Estimates for ideal, clean interfaces

orthorhombic CaAg (001) grown on tetragonal CaGeN2 (001) by ML-predicted r2SCAN+rVV10 (remark: this method failed a lab check: work of separation) -> work of separation per unit area 1.88 J m⁻²
tetragonal ZrSiS (001) grown on cubic Cu3TaSe4 (100) by ML-predicted r2SCAN+rVV10 (remark: this method failed a lab check: work of separation) -> work of separation per unit area 0.53 J m⁻²
Fd-3m HfW2(110) on Fm-3m Li3Sb(110) by ML-predicted r2SCAN+rVV10 (remark: this method failed a lab check: work of separation) -> work of separation per unit area 2.11 J m⁻²
tetragonal TaP (001) grown on orthorhombic Si2CN4 (100) by ML-predicted r2SCAN+rVV10 (remark: this method failed a lab check: work of separation) -> work of separation per unit area 3.07 J m⁻²
rhombohedral NiS (11-20) grown on hexagonal Ti2GaN (10-10) by ML-predicted r2SCAN+rVV10 -> work of separation per unit area 1.73 J m⁻²
Pbcn FeAl3Si2(001) on P42/ncm AuI(001) by ML-predicted r2SCAN+rVV10 (remark: this method failed a lab check: work of separation) -> work of separation per unit area 0.56 J m⁻²
cubic CaS (100) grown on cubic PtP2 (100) by ML-predicted r2SCAN+rVV10 -> work of separation per unit area 0.72 J m⁻²
monoclinic Ta2Te3 (20-1) grown on rhombohedral Ge4As2Te7 (0001) by ML-predicted r2SCAN+rVV10 (remark: this method failed a lab check: work of separation) -> work of separation per unit area 0.25 J m⁻²